Estimated by a model fitted to DFT

## Ca (111) [Fm3̄m]/LuIr₂ (111) [Fd3̄m] junction
ML-r²SCAN+rVV10 results
ideal work of separation (W_sep): 2.95 J/m^2

## TiAl₃ (101) [I4/mmm]/NbBO₄ (110) [I4₁/amd] junction
ML-r²SCAN+rVV10 results
remark: this method failed a lab check: work of separation
ideal work of separation (W_sep): 2.48 J/m^2

## TaC (100) [Fm3̄m]/LaMg (100) [Pm3̄m] junction
ML-r²SCAN+rVV10 results
ideal work of separation (W_sep): 2.01 J/m^2

## F-43m InAs(110) on Fd-3m La2Zr2O7(110)
ML-r²SCAN+rVV10 results
ideal work of separation (W_sep): 0.55 J/m^2

## Li (110) [Im3̄m]/ThOTe (001) [P4/nmm] junction
ML-r²SCAN+rVV10 results
remark: this method failed a lab check: work of separation
ideal work of separation (W_sep): 1.24 J/m^2

## ThTe (111) [Pm3̄m]/Co₂AlSi₂ (011̄1) [P3̄m1] junction
ML-r²SCAN+rVV10 results
ideal work of separation (W_sep): 2.29 J/m^2

## P4/mmm FeNi(101) on Fm-3m RbI(110)
ML-r²SCAN+rVV10 results
remark: this method failed a lab check: work of separation
ideal work of separation (W_sep): 0.49 J/m^2

## CaWO₄ (112) [I4₁/a]/ScAlO₃ (100) [Pnma] junction
ML-r²SCAN+rVV10 results
ideal work of separation (W_sep): 1.29 J/m^2

## YH₂ (111) [Fm3̄m]/BaHBr (001) [P4/nmm] junction
ML-r²SCAN+rVV10 results
remark: this method failed a lab check: work of separation
ideal work of separation (W_sep): 0.29 J/m^2

## KZnF₃ (110) [Pm3̄m]/Pr₂O₂Te (101) [I4/mmm] junction
ML-r²SCAN+rVV10 results
ideal work of separation (W_sep): 0.59 J/m^2

## Cu₃Al (001) [Pmmn]/Bi₂SiO₅ (110) [Cmc2₁] junction
ML-r²SCAN+rVV10 results
remark: this method failed a lab check: work of separation
ideal work of separation (W_sep): 2.04 J/m^2

## NdPt₂ (110) [Fd3̄m]/TiW (110) [Fd3̄m] [bcc (110)] junction
ML-r²SCAN+rVV10 results
ideal work of separation (W_sep): 4.01 J/m^2